SeMoO4 (I41md) / ML-GW (G0W0 from HSE06) / estimated smallest valence-to-conduction band separation at the same k-point 2.26 eV
Bi2Ga2K2O7 (P-3m1) / ML-r2SCAN meta-GGA / estimated smallest valence-to-conduction band separation at the same k-point 3.85 eV
Ca12C3O16(OH)4 (P-4) / ML-HSE06 hybrid DFT / estimated smallest valence-to-conduction band separation at the same k-point 5.78 eV
C26H20N4O18Tb2 (P-1) / ML-HSE06 hybrid DFT (remark: 4f levels left out) / estimated smallest valence-to-conduction band separation at the same k-point 4.08 eV
GeCO3 (Pnma) / ML-r2SCAN+rVV10 / estimated smallest valence-to-conduction band separation at the same k-point 4.13 eV
MgSrBa2As2O (Immm) / ML-r2SCAN+rVV10 / estimated smallest valence-to-conduction band separation at the same k-point 0.95 eV
RuGaCd3Dy6O15 (P-1) / ML-HSE06 hybrid DFT (remark: 4f levels left out) / estimated smallest valence-to-conduction band separation at the same k-point 2.25 eV
AgLi3Po2 (Ibam) / ML-r2SCAN meta-GGA / estimated smallest valence-to-conduction band separation at the same k-point 1.31 eV
TaO2H (Cmc21) / ML-HSE06 hybrid DFT / estimated smallest valence-to-conduction band separation at the same k-point 4.32 eV
ScCrF9 (P-3) / ML-HSE06 hybrid DFT / estimated smallest valence-to-conduction band separation at the same k-point 3.03 eV
Tl2SiTe3O12 (R-3m) / ML-HSE06 hybrid DFT / estimated smallest valence-to-conduction band separation at the same k-point 3.46 eV
PbSrTeO6 (P312) / ML-HSE06 hybrid DFT / estimated smallest valence-to-conduction band separation at the same k-point 3.48 eV
BiCuS2 (P-4m2) / ML-GW (G0W0 from r2SCAN) / estimated smallest valence-to-conduction band separation at the same k-point 0.83 eV
ordered Mg0.4Zn0.6Se0.2S0.8 (I-4m2) / ML-r2SCAN+rVV10 / estimated smallest valence-to-conduction band separation at the same k-point 2.97 eV
SiI2Br (C2/m) / ML-HSE06 hybrid DFT / estimated smallest valence-to-conduction band separation at the same k-point 4.14 eV
PtOF2 (C2/c) / ML-HSE06 hybrid DFT / estimated smallest valence-to-conduction band separation at the same k-point 2.33 eV